Output of a DFT surrogate for known or invented materials (not first-principles results)

ML-HSE06 on a learned potential's paths run on Mn2AlB3I4Br12 (C2/m), I migration by the interstitial mechanism, charge: 2, path: the easiest finished: barrier height for migration = 0.5 eV
ML-HSE06 on a learned potential's paths run on SrSe (Fm-3m), migration of the strontium vacancy, ion charge: 2, path: the easiest finished: barrier height for migration = 1.8 eV
ML-HSE06 on a learned potential's paths run on Be12Zn4SiPd2S19 (Cm), migration of the palladium vacancy, ion charge: 1, path: the easiest finished: barrier height for migration = 1.4 eV
ML-r2SCAN on a learned potential's paths run on Ta4SrO11 (P6322), migration of the oxygen vacancy, ion charge: -2, path: the easiest finished: barrier height for migration = 0.6 eV
ML-r2SCAN on a learned potential's paths run on HgCu4CdGe2S8 (I-4), copper interstitial migration, ion charge: 1, path: the easiest finished: barrier height for migration = 0.2 eV
ML-r2SCAN+rVV10 on a learned potential's paths run on SnV8GeS18 (P3m1), migration of the sulfur vacancy, path: the easiest finished: barrier height for migration = 1.2 eV
ML-HSE06 on a learned potential's paths run on SrO (Fm-3m), migration of the strontium vacancy, ion charge: 2, path: the easiest finished: barrier height for migration = 1.7 eV
ML-HSE06 on a learned potential's paths run on VCrF7 (P-1), migration of the vanadium vacancy, ion charge: 1, path: the easiest finished: barrier height for migration = 2.1 eV
ML-r2SCAN+rVV10 on a learned potential's paths run on InAlWO6 (P321), W migration by the vacancy mechanism, charge: 2, path: the easiest finished: barrier height for migration = 2.9 eV
ML-r2SCAN on a learned potential's paths run on Ga2Cr5C3 (R-3m), migration of the chromium vacancy, path: the easiest finished: barrier height for migration = 2.7 eV
ML-HSE06 on a learned potential's paths run on GeO2 (P42/mnm), O migration by the interstitial mechanism, path: the easiest finished: barrier height for migration = 0.4 eV
ML-r2SCAN on a learned potential's paths run on Np3MgRb2O12 (C2/c), migration of the oxygen vacancy, ion charge: -2, path: the easiest finished: barrier height for migration = 0.7 eV
ML-r2SCAN on a learned potential's paths run on Pt3MgO6 (Cmmm), migration of the oxygen vacancy, ion charge: -2, path: the easiest finished: barrier height for migration = 1.8 eV
ML-r2SCAN on a learned potential's paths run on Ag4Y2Ba (Immm), silver interstitial migration, path: the easiest finished: barrier height for migration = 0.3 eV
ML-r2SCAN on a learned potential's paths run on Fe10Mn5ZrTb4 (Pmn21), migration of the manganese vacancy, path: the easiest finished: barrier height for migration = 1.1 eV
ML-HSE06 on a learned potential's paths run on NdTeO3Br (P4/nmm), Te migration by the vacancy mechanism, charge: 2, path: the easiest finished: barrier height for migration = 1.8 eV
ML-r2SCAN+rVV10 on a learned potential's paths run on Sn3SrSb4 (Pnma), strontium interstitial migration, path: the easiest finished: barrier height for migration = 0.7 eV
ML-HSE06 on a learned potential's paths run on NbCa5N5 (Pmc21), calcium interstitial migration, ion charge: 2, path: the easiest finished: barrier height for migration = 0.5 eV
ML-r2SCAN on a learned potential's paths run on Al5V6 (P63/mmc), migration of the vanadium vacancy, path: the easiest finished: barrier height for migration = 1.1 eV
ML-r2SCAN+rVV10 on a learned potential's paths run on Ta5RuSe8 (P2/m), tantalum interstitial migration, path: the easiest finished: barrier height for migration = 1.2 eV
ML-HSE06 on a learned potential's paths run on Fe4Nb4Ra5O21 (P-3m1), migration of the radium vacancy, ion charge: 2, path: the easiest finished: barrier height for migration = 3.2 eV
ML-HSE06 on a learned potential's paths run on Al4CaO7 (C2/c), calcium interstitial migration, ion charge: 2, path: the easiest finished: barrier height for migration = 1.1 eV
ML-HSE06 on a learned potential's paths run on Ba2InYO5 (P42/mmc), O migration by the vacancy mechanism, charge: -2, path: the easiest finished: barrier height for migration = 0.5 eV
ML-r2SCAN+rVV10 on a learned potential's paths run on CdGeTe2 (R3m), Cd migration by the interstitial mechanism, charge: 2, path: the easiest finished: barrier height for migration = 0.4 eV